compound; space group; theory; remark; estimated smallest valence-to-conduction band separation at the same k-point [eV]
Mn2CrSb2O8; P1; ML-r2SCAN+U; -; 1.12
Rb5Y5Cd2Hg3S15; P6_3; ML-r2SCAN+rVV10; -; 2.14
HfMg2ZrO6; Pm-3m; ML-HSE; -; 5.15
NaSrScMoO6; P-1; ML-HSE; -; 3.41
RbBiIF3; C2/m; ML-HSE; -; 4.10
ZnBe5O6; P31m; ML-HSE; -; 6.86
TlMgF5; Pmn2_1; ML-HSE; -; 4.74
HfO(NO3)2; P2_1; ML-r2SCAN+rVV10; -; 3.72
CuSc3O5; C2/m; ML-GW (G0W0@r2SCAN); -; 3.78
(NH4)2V3O8; P3; ML-r2SCAN+U; -; 1.40
ZnCaPdF6; P-31c; ML-HSE; -; 4.41
K2YbCd9MoAs17; Pmm2; ML-r2SCAN+rVV10; -; 0.37
C16H14CoBr4O2S2; P-1; ML-r2SCAN+rVV10; -; 1.73
Li4MgN2; Immm; ML-r²SCAN; -; 2.08
Ge2SiP2; C2/m; ML-r2SCAN0; -; 1.27
Rb3Mg2CdF9; P-3m1; ML-r²SCAN; -; 6.45
Si14H20CuN4O12Au; P-1; ML-r2SCAN+rVV10; -; 2.89
CaHo2ZnO5; Cc; ML-HSE; 4f levels left out; 4.71
BaCu2GeSe4; Ima2; ML-HSEsol; -; 1.62
Li2InAlSe4; I-4; ML-r2SCAN+rVV10; -; 2.73
KNa5Sb2; P3m1; ML-r2SCAN+rVV10; -; 0.69
Rb3Cs3PbCl8; R-3m; ML-HSE; -; 5.33
KGdI4; P-1; ML-HSE; -; 3.68
RbH5C6S3N6; P2/c; ML-r2SCAN+rVV10; -; 3.28
C8H16I2O2Pt; C2/c; ML-HSE; -; 3.43
Al3GaSbAs3; Pmn21; ML-r2SCAN+rVV10; -; 1.33
CsPb(InF4)Cl2; P-4m2; ML-HSE; -; 5.04
C8H12BiCd2I5N4; P-1; ML-r2SCAN+rVV10; -; 3.03
Ac3O4Br; Cmcm; ML-r²SCAN; -; 3.61
Cs2BaGeTe2Se2; Fmm2; ML-HSE06+D3; -; 2.10
C4H7CdIN2OS2; P2_1/c; ML-HSE; -; 4.51
C14H15As3O4Se; P-1; ML-r2SCAN+rVV10; -; 3.09